Output of a DFT surrogate for known or invented materials.

We ran ML-r²SCAN on Y12GdIn3 in P4/mmm and found that its spin polarisation of current is 5 %.
When FrTmS2 in R-3m is calculated with ML-r2SCAN+rVV10, the vibrational free energy (1000 K) is -446 meV/atom.
When Sr2Ti2O5 in C2/m is calculated with ML-r2SCAN+U, the Debye temperature is 499 K.
When Rh3MgAl2 in P4/mmm is calculated with ML-r²SCAN, the longitudinal sound speed is 6.42 km/s.
We ran ML-r2SCAN+rVV10 shifted to the HSE06 gap on RbGdHgS3 in Cmcm and found that its birefringence at long wavelengths is 0.170.
When Lu4AsAuSe2 in P2/m is calculated with ML-r2SCAN+rVV10, the interband ε2 (0.5 eV) is 37.7.
We ran ML-r2SCAN+rVV10 on Sr2Mg4Sc2S9 in Pnma (at T = 300 K) and found that its lattice thermal conductivity is 2.00 W/(m K).
When Pnma Ni2Si(001) on P63/mmc MnTe(0001) is calculated with ML-r2SCAN+rVV10, the shortest distance across is 2.42 Å.
When La4MnZn3Ga5Pb in P-3m1 is calculated with ML-r²SCAN, the unscreened plasma energy of free electrons is 2.37 eV.
When LaTmAl8Cu6 in Cmc2_1 is calculated with ML-r²SCAN, the reflectance (550 nm) is 59.0 %.
When Ca2CuN2 in I4/mmm is calculated with ML-r²SCAN, the size of the spin polarisation at Fermi level is 80.4 %.
We ran ML-r²SCAN on Sr2Au3As in Pmm2 and found that its interband ε2 (1.5 eV) is 10.1.